In place of calculations or measurements, all entries below give a machine-learned model's estimate of what the named method would yield. Some random noise has been added.

Based on surrogate r2SCAN, the relaxed work of separation for the Pd(001)/baddeleyite-type HfO2(-111) boundary decorated with F at 0.17 monolayer coverage (remark: not checked against measurements) is estimated at 1.0 J/m2.
Entry for Ru(0001) deposited over Al at an areal density of 11.3 nm^-2 on ZrO2(-111) (baddeleyite structure) (remark: this method failed a lab check: a work of adhesion's change between two substrates): surrogate r2SCAN+rVV10 film-substrate work of separation (including relaxation, with the impurity remaining on the surface where it is more stable) = 2.0 J/m2.
Within the surrogate r2SCAN approximation, the best-site segregation energy (interface minus semiconductor interior) for one Cr atom in an interstitial position located at the Si(111)/Ti2Ga3 (relaxed from COD 1522704) boundary (remark: an idealized interface) takes the value -2.5 eV.
The relaxed work of separation for an interface holding Si at 2.43 monolayer coverage between Bi(0001) and ZnO(10-10) (wurtzite structure) (remark: not checked against measurements), according to surrogate r2SCAN, is 0.39 J/m².
The surrogate HSE06 number for the binding energy (neutral pair relative to its separate neutral parts, positive if bound) of the first-neighbour pair formed by the Ru_i defect and substitutional Ga on the C site in C is about 5.5 eV.
Estimated overall cluster binding energy (all species neutral, positive when more stable than the fully separated parts) for a cluster of one N and one Bi substituted next to a vacancy in Ge (surrogate HSE06): about 3.5 eV.
Based on surrogate HSE06, the binding energy (cost of moving the two defects far apart, all species neutral) for the first-neighbour pair formed by an interstitial Nb atom and the Hf interstitial in zinc-blende ZnS is estimated at about 2.69 eV.
Our surrogate r2SCAN estimate of the relaxed separation work (lower of the values for leaving the impurity on the film or on the substrate) for an interface holding H at 9.1 atoms per nm² between Bi(0001) and matlockite-type BiOCl(001) (remark: not checked against measurements) is about 0.12 J/m2.
Our surrogate HSE06 estimate of the neutral complex binding energy for Pd substituting for Ge in the first coordination shell of the Sr_Si substitutional defect in SiGe is 1.99 eV.
In the surrogate HSE06 description of one Zr atom in place of a host Ge atom immediately neighbouring Cd at a site normally held by Ge in SiGe, ordered as zinc blende (the real alloy is random) (remark: all defects neutral), the binding energy is about 0.9 eV.
The value we adopt for the surrogate r2SCAN segregation energy (minimum dopant energy over interface sites minus its energy within the semiconductor) of a single N atom replacing Si at the Si(111) face beneath a layer of HfN (remark: an idealized interface) is -1.6 eV.
For TaN(001) (rock salt structure) covered first with 12.5 atoms of N per square nanometre and then with Cu(001) (remark: not checked against measurements), we find the surrogate r2SCAN relaxed interfacial work of separation to be about 1.5 J/m2.
At the surrogate r2SCAN+rVV10 level, the work of separation (relaxed separated slabs minus the joined interface, per unit area, with the impurity on its preferred side) for the Au(111)/SnO2(110) (rutile structure) junction incorporating O at an areal density of 5.8 nm^-2 (remark: this method failed a lab check: a work of adhesion's change between two substrates) is about 1.58 J/m².
When an interface between Nb3Ir and Si(111) containing an extra Ta atom between lattice sites (remark: an idealized interface) is treated with surrogate r2SCAN, the interface segregation energy (lowest-energy interface site minus semiconductor bulk site) is -3.0 eV.
Here the relaxed separation work for Sc2O3(110) (bixbyite structure) coated with W(110), with 11.7 F atoms per square nanometre at the boundary (remark: this method failed a lab check: a work of adhesion's change between two substrates) is given by surrogate r2SCAN+rVV10 as 1.17 J/m2.
With exchange and correlation described by surrogate HSE06, the pair binding energy (neutral charge states, negative if unbound) for Cr substituting for Sn immediately neighbouring Si on the Sn sublattice in SnO (P4/nmm) is -0.06 eV.
For a system consisting of Pd(111) in contact with RuO2(110) (rutile structure) across an interface containing F at a coverage of 0.92 ML (remark: this method has passed no lab check, and failed one on pairs that react), the surrogate r2SCAN+rVV10 relaxed work of separation is 1.6 J/m2.
Applied to Pd(001) on Sr-ended orthorhombic perovskite-type SrSnO3(010) with Ti impurities at 1.2e15 cm⁻² where the two meet (remark: this method failed a lab check: a work of adhesion's change between two substrates), surrogate r2SCAN+rVV10 gives the relaxed separation work (lower of the values for leaving the impurity on the film or on the substrate) as 2.5 J/m².
